Calculated results with some random noise added

{"compound": "monoclinic HfO2", "space_group": "P21/c", "system": "Ba on Hf's site next to W on Hf's site", "method": "approximate HSE06", "E_bind ((Ba_Hf–W_Hf)⁻ from Ba_Hf²⁻ + W_Hf⁺, > 0 is attractive) [eV]": 0.53}
{"compound": "4H-silicon carbide", "system": "substitutional scandium on the silicon site next to a vacant silicon site (Sc_Si–Va_Si)", "method": "approximate HSE06", "remark": "Sc_Si–v_Si(-3) can rearrange into a lower defect; Sc_Si–v_Si can rearrange into a lower defect; v_Si can rearrange into a lower defect", "E_bind ((Sc_Si–Va_Si)³⁻ from Sc_Si⁻ + Va_Si²⁻, > 0 is attractive) [eV]": -0.43}